Estimates, from a fitted model

For each compound: ML-estimated elastic constant C44 [GPa]; ML-estimated formation enthalpy [eV/atom]; ML-estimated mean atomic volume [Å³]
HfN2 189 -1.31 9.9
La2SO4 41.1 -3.15 15.9
Cu0.85Pt0.15 62 -0.08 12.3
Dy0.95Gd0.05 23.6 -0.05 31
K0.7Li0.3IO4 11.5 -0.77 16.1
Ho0.8Nd0.2 23.6 -0.07 31
Cr0.97V2.03Ga 88 -0.23 13.6
O0.2S0.8 6.6 -0.32 23
KSrF3 17.0 -3.69 18.8
Fe2.69Ni1.31 102 -0.01 12.0
Nb0.52Y0.48 (Im-3m) 24.5 0.02 24
C0.7Ge0.3 195 0.34 9.6
Pm0.8Ta0.2 19.8 0.03 30
YAgO2 10.6 -2.53 16.4
AgCsICl 3.99 -1.28 35
Hf0.92Y0.08O1.909 80 -3.89 11.6